a-Te-S-Bi (37 at.% S and 4 at.% Bi, balance Te) was studied in ML-r²SCAN with HSE06's shift (remark: a learned potential made the glass; this method failed a lab check), where its predicted E_Tauc equals 0.64 eV.